Calculated results with some random noise added

* rhombohedral lanthanum aluminum oxide [R-3c, No. 167], Si_Al–V_O center: approximate HSE06 binding energy (positive if they attract) (Fermi level at mid-gap) -0.22 eV
* α-quartz germanium oxide [P3_121, No. 152], interstitial Cl (Cl_i) diffusion, +1 charge state: approximate HSE06 migration barrier (along [0 0 1]) 1.15 eV
* zircon (ZrSiO4), P_Si–V_Si center: approximate HSE06 (remark: P_Si–v_Si(+1) can rearrange into a lower defect; the host may rearrange around P_Si–v_Si(+1); P_Si–v_Si can rearrange into a lower defect; v_Si(0) can rearrange into a lower defect; the host may rearrange around v_Si(0); v_Si can rearrange into a lower defect) binding energy (positive if they attract) (P_Si(+1) + v_Si(0) → P_Si–v_Si(+1)) -0.22 eV
* AlAs [F-43m], Ru migration by the interstitial mechanism, zinc-blende, charge 0, unpaired electrons: 2: approximate r²SCAN migration barrier (in all three dimensions) 1.25 eV
* polar orthorhombic hafnium dioxide [Pca2_1, No. 29], Sr_Hf–Y_Hf center: approximate HSE06 binding energy (positive if they attract) (between neutral defects) 0.75 eV
* gallium(III) nitride (GaN), interstitial Fe (Fe_i) diffusion, +1 charge state, unpaired electrons: 3: approximate HSE06 migration barrier (within the (0 0 1) plane) 0.84 eV
* α-quartz silicon dioxide, As_Si–H_i center: approximate HSE06 (remark: As_Si–H_i(+2) is lower with its parts further apart) transition level above valence band (+2/0) 2.4 eV
* germanium (Ge), B_Ge–C_Ge center: approximate HSE06 binding energy (positive if they attract) (B_Ge(-1) + C_Ge(0) → B_Ge–C_Ge(-1)) -0.67 eV
* gallium(III) arsenide (GaAs), Te_As–Zn_Ga center: approximate HSE06 binding energy (positive if they attract) (between neutral defects) 1.46 eV
* diamond cubic Si [Fd-3m], Zn on Si's site: approximate HSE06 transition level above valence band (0/-1) 0.33 eV
* gallium(III) antimonide (GaSb), Be_Ga–V_Ga center: approximate HSE06 transition level above valence band (-2/-3) 0.53 eV
* indium gallium zinc oxide (InGaZnO4) [P2/m, No. 10], F_O–N_O center, modeled as an ordered alloy: approximate HSE06 binding energy (positive if they attract) (F_O(+1) + N_O(-1) → F_O–N_O(0)) 0.88 eV